Rough figures, taken from calculations and perturbed at random

approximate DFT-HSE06 predicts that a defect pair of a Si vacancy and a F interstitial defect in 4H-SiC (remark: v_Si–F_i(+1) can rearrange into a lower defect; v_Si–F_i can rearrange into a lower defect) has an ε(+/0) − E_v of 0.62 eV.

approximate DFT-HSE06 gives Al on C's site next to Al on C's site in C [Fd-3m] a binding energy (positive = bound) for Al_C^{-} + Al_C^{0} -> (Al_C–Al_C)^{-} of 0.2 eV.